A fitted model's guesses for known or invented materials (not calculations).

ML-HSE predicts that K$_2$ScSbSe$_4$ [P2/m] has a predicted smallest direct gap of 2.01 eV.
ML-r2SCAN+rVV10 predicts that Rb$_2$AgLaBr$_6$ [P1] has a predicted smallest direct gap of 3.62 eV.
ML-HSE gives Cu$_2$MgO$_4$ [I4$_1$/amd] a predicted smallest direct gap of 2.71 eV.
ML-r2SCAN+rVV10 predicts that Yb$_2$Tl$_3$AuCl$_{12}$ [P2/c] has a predicted smallest direct gap of 0.33 eV.
ML-r²SCAN gives Cu$_2$MnSnS$_4$ [I$\bar{4}$2m] a predicted smallest direct gap of 0.55 eV.
ML-HSE predicts that SbI$_2$Cl [P$\bar{1}$] has a predicted smallest direct gap of 2.89 eV.
ML-HSE predicts that B$_5$H$_5$F$_6$NaO [P2$_1$/c] has a predicted smallest direct gap of 6.21 eV.
ML-r2SCAN+U+rVV10 predicts that Ca2IrCl8 [Cm] has a predicted smallest direct gap of 0.41 eV.
ML-HSE gives orthorhombic ZrMo$_2$O$_8$ a predicted smallest direct gap of 4.63 eV.
ML-r²SCAN gives BaTeF$_6$ [P2$_1$/c] a predicted smallest direct gap of 5.69 eV.
ML-HSE predicts that Pr$_2$Ta$_3$O$_8$Se$_2$ [Pnnm] (remark: 4f levels left out) has a predicted smallest direct gap of 1.76 eV.
ML-HSE predicts that NiSe$_2$O$_5$ [C2/c] has a predicted smallest direct gap of 4.23 eV.
ML-r2SCAN+U gives Ba2SrCuSb2F14 [C2/c] a predicted smallest direct gap of 2.61 eV.
ML-HSE predicts that SrCa$_2$Sb$_2$ [R$\bar{3}$m] has a predicted smallest direct gap of 2.26 eV.
ML-r2SCAN+rVV10 gives PtTiF$_6$ [C2/m] a predicted smallest direct gap of 1.62 eV.
ML-r2SCAN+rVV10 predicts that ZrVO4F [P4/n] has a predicted smallest direct gap of 2.95 eV.
ML-r²SCAN predicts that PdTcF$_6$ [R$\bar{3}$] has a predicted smallest direct gap of 1.64 eV.
ML-HSE gives Al$_2$MoO$_6$ [P$\bar{3}$1m] a predicted smallest direct gap of 3.02 eV.
ML-HSE gives C₄H₃AgN₂O [No. 14] a predicted smallest direct gap of 3.60 eV.
ML-r²SCAN predicts that Ba2NbAsRuBrO9 [P4mm] has a predicted smallest direct gap of 0.75 eV.
ML-HSE gives Ba$_2$Nb$_2$CrO$_{10}$ [Pbca] a predicted smallest direct gap of 3.61 eV.
ML-r2SCAN+rVV10 predicts that C$_{20}$H$_{36}$AgCuN$_4$ [P4$_2$/mnm] has a predicted smallest direct gap of 3.17 eV.
ML-r2SCAN+rVV10 predicts that K2NaScF6 [Fm-3m] has a predicted smallest direct gap of 7.82 eV.
ML-HSE gives CrTiV$_2$O$_6$ [R3] a predicted smallest direct gap of 1.83 eV.